crystal, space group, system, functional, remark, transition level above valence band (0/-1) [eV]
AlNb3O9, C2/c, Nb on the Al site (Nb_Al), ML-r²SCAN with HSE06 band edges, further charges may be stable, 4.49
Ag24VSb7S32, Cm, vanadium on the S site, ML-r²SCAN with HSE06 band edges, further charges may be stable, 1.11
chalcopyrite BeGeAs2, -, Be on the Ge site (Be_Ge), ML-r²SCAN with HSE06 band edges, further charges may be stable, 0.03
BaMn2SbP, I4mm, Mn on the Ba site (Mn_Ba), ML-r²SCAN+rVV10 with HSE06 band edges, further charges may be stable, 0.85
Pb2(SeO4)F2, C2/c, O on F's site, ML-r²SCAN with HSE06 band edges, further charges may be stable, 0.89
MgBeO2, Pna2_1, substitutional F impurity at the O site (F_O), ML-r²SCAN with HSE06 band edges, further charges may be stable, 6.24
KLi2NbSe4, Ama2, Li on the K site (Li_K), ML-HSE06, further charges may be stable, 2.69
C12H13NO5, P-1, O-site vacancy (V_O), ML-r²SCAN with HSE06 band edges, further charges may be stable, 3.02
ordered CdTe0.5Se0.5, I-42d, substitutional Li impurity at the Cd site (Li_Cd), ML-DD-RSH-CAM, further charges may be stable, 0.10
Mg2VN3, Cmc2_1, substitutional C impurity at the N site (C_N), ML-HSE06, further charges may be stable, 1.30
Cu2TiS3, Cc, Ti-site vacancy (V_Ti), ML-HSE06, further charges may be stable, 0.37
Cu6SnWSe8, F-43m, Al on Sn's site, ML-DD-RSH-CAM, further charges may be stable, 0.20
Be2Si2As3P, C2, substitutional Ni impurity at the As site (Ni_As), ML-DD-RSH-CAM, further charges may be stable, 0.72
LaBi3O4I4, Amm2, La-site vacancy (V_La), ML-HSE06, further charges may be stable, 0.31
Cs4RbKBi2, P-6m2, substitutional C impurity at the Bi site (C_Bi), ML-DD-RSH-CAM, further charges may be stable, 1.33
AgCuInGaTe4, I-4, substitutional Sn impurity at the In site (Sn_In), ML-HSE06, further charges may be stable, 1.02